Approximate values from a learned model for real and hypothetical materials (not simulated directly).

When the (100) surface of Mn7ZnFe2Pd2 (Cmcm) is calculated with ML-r2SCAN, the surface energy is 1.71 J/m2. We ran ML-r2SCAN on Pt₅Cu₂Si(041) surface (Pbam, orthorhombic) and found that its surface energy is 1.62 J/m2. When Rb₂GeAs₂(010) surface (Ibam, orthorhombic) is calculated with ML-r2SCAN, the surface energy is 0.17 J/m2. When the (100) surface of Ni2Sc2O5 (P2221) is calculated with ML-r2SCAN, the surface energy is 1.42 J/m2. We ran ML-r2SCAN on BaCu₃(011̄5) surface (R3̄m, rhombohedral) and found that its surface energy is 0.76 J/m2. We ran ML-r2SCAN on AuGeCl₃(112̄0) surface (R3c, rhombohedral) and found that its surface energy is 0.04 J/m2. We ran ML-r2SCAN on the (21-30) surface of MgNb4SeS7 (P63/mmc) and found that its surface energy is 1.03 J/m2. We ran ML-r2SCAN on V₁₂C₃N(001) surface (P1̄, triclinic) and found that its surface energy is 3.02 J/m2. We ran ML-r2SCAN on BaMgNi(101) surface (Pnma, orthorhombic) and found that its surface energy is 0.41 J/m2. When Sr₂MgRh₄Ge₃(114) surface (P4̄m2, tetragonal) is calculated with ML-r2SCAN, the surface energy is 1.14 J/m2. When Nd₅ScTeSe₈(001) surface (C2/m, monoclinic) is calculated with ML-r2SCAN+rVV10, the surface energy is 0.62 J/m2. We ran ML-r2SCAN+rVV10 on the (001) surface of MoNiBi4 (P21212) and found that its surface energy is 0.60 J/m2.